Machine-learning estimates for possibly hypothetical materials

Q: What does ML-HSE06 give for Hf on Pa's site in PaF5 (I4/m) (remark: further charges may be stable)?
A: The (0/−1) defect level above the top of the valence band is 4.05 eV.

Task: estimate the ML-r²SCAN+rVV10 result for KMgF3(100) on top of hexagonal BN(0001) (remark: this method failed a lab check).
Answer: work of interfacial separation 0.35 J/m2

Q: What does ML-HSE06 give for orthorhombic KLiF2 (Cmcm)?
A: The ΔHf is -2.91 eV per atom.

Q: What does ML-HSE06 give for the (0001) surface of CsErS2 (R-3m) (from the bulk band edges) (remark: 4f levels left out)?
A: The ionization potential is 2.09 eV.

Task: estimate the ML-r²SCAN+rVV10 result for orthorhombic K2Ce2S5 (Cmce).
Answer: hole eff. mass 1.56 mₑ

Q: What does ML-r²SCAN give for orthorhombic Pr2Sm4Zr3Pb3O21 (Immm)?
A: The hole eff. mass is 2.02 mₑ.

Task: estimate the ML-r²SCAN result for Pt at infinite dilution in body-centered cubic Au.
Answer: heat of solution ΔH_sol from the pure element 0.05 eV

Task: estimate the ML-r²SCAN result for orthorhombic Mn2AlCuRh2S8 (Pca21) (remark: without LO-TO splitting).
Answer: highest Γ-point phonon frequency 426 cm-1

Q: What does ML-r²SCAN+rVV10 with HSE06 band edges give for the Be vacancy in tetragonal HgBeS2 (I-42d) (Δμ at the growth limit of lowest defect ΔHf) (remark: further charges may be stable)?
A: The defect formation energy E^f for a mid-gap Fermi level is 1.35 eV.

Q: What does ML-r²SCAN+rVV10 give for P21/m ZrSe3(001) on Pm-3m PrHg(110) (remark: this method failed a lab check)?
A: The work of interfacial separation is 1.79 J/m2.

Task: estimate the ML-r²SCAN result for the (21-30) surface of Ca2NiCu3 (P63/mmc).
Answer: vacuum work function 2.97 eV

Task: estimate the ML-r²SCAN+rVV10 result for CuPd(110)/MoO2(010) (tugarinovite type) (remark: this method failed a lab check).
Answer: work of separation (WoS) 1.18 J/m2

Task: estimate the ML-r²SCAN result for orthorhombic Zn6Co18Sn9As2Rh8 (Cmm2).
Answer: estimated band gap 0.00 eV

Q: What does ML-r²SCAN give for hexagonal NiNb6In6 (P6/mmm)?
A: The rigidity modulus is 68 GPa.

Task: estimate the ML-HSE06 result for trigonal YNa2ScO4 (P-3m1).
Answer: estimated band gap 5.61 eV

Task: estimate the ML-r²SCAN result for cubic LaMg2Zn (F-43m).
Answer: bare plasma frequency ωpl 4.35 eV

Task: estimate the ML-r²SCAN result for orthorhombic Y6Hf11Ni3 (Pbcn).
Answer: bare plasma frequency ωpl 1.64 eV

Task: estimate the ML-r²SCAN result for orthorhombic Sc6Fe2Mg (Immm).
Answer: bare plasma frequency ωpl 1.59 eV

Task: estimate the ML-r²SCAN+U result for orthorhombic ZnNi3F8 (C222).
Answer: rigidity modulus 31.7 GPa

Q: What does ML-r²SCAN give for the (21-31) surface of Sm3ZnGaS7 (P63)?
A: The surface energy per unit area is 0.72 J/m2.

Q: What does ML-r²SCAN give for the (010) surface of Mg2Ta10Cd3O30 (P1)?
A: The surface energy per unit area is 1.17 J/m2.

Q: What does ML-r²SCAN give for Cr6H12PN3 (C2)?
A: The ΔHf is -0.20 eV per atom.

Q: What does ML-r²SCAN+rVV10 with HSE06 band edges give for NaF(100) deposited on Sb2Te3(0001)?
A: The valence band offset of the film with respect to the substrate is -3.77 eV.

Q: What does ML-r²SCAN give for Ba4As2Se (Cc)?
A: The CBM effective mass is 0.66 mₑ.

Q: What does ML-r²SCAN give for a neutral Ca vacancy in Ca2TaN3 (C2/c) (Ca-rich)?
A: The E_f is 5.94 eV.

Task: estimate the ML-r²SCAN result for the (10-10) face of hexagonal Mg3In5Ga3 (P-62m).
Answer: vacuum work function 3.98 eV

Task: estimate the ML-r²SCAN with hybrid band edges result for amorphous P0.9B0.1O2.4 on 4H-SiC (remark: a learned potential made the glass; this method failed a lab check).
Answer: conduction-edge offset (insulator relative to the semiconductor) 4.73 eV

Task: estimate the ML-r²SCAN result for the neutral Zr vacancy in cubic Zr8C7 (Fm-3m) (in the zirconium-rich limit).
Answer: E_f 6.28 eV

Task: estimate the ML-r²SCAN result for a Cr3Be/amorphous Al2O3 gate stack (remark: a learned potential made the glass; this method failed a lab check).
Answer: effective work function (EWF) 4.03 eV

Q: What does ML-r²SCAN with HSE06 band edges give for the YPt2/c-BN(110) interface (remark: this method failed a lab check)?
A: The barrier height ΦBn is 2.53 eV.

Q: What does ML-r²SCAN give for tetragonal Zr2Ni4BiP3 (P-4m2)?
A: The bulk modulus B0 is 159 GPa.

Task: estimate the ML-r²SCAN+rVV10 result for Bi2S3 (C2/m) (remark: without LO-TO splitting).
Answer: highest Γ-point phonon frequency 293 cm-1